These calculated values have been blurred a little, so none is exact

crystal	symmetry	case	theory	migration energy (Em) for three-dimensional transport [eV]
zinc blende GaP	#216	diffusion of Ga-site Sn via Ga vacancies, 2- charge state	approximate HSE	2.36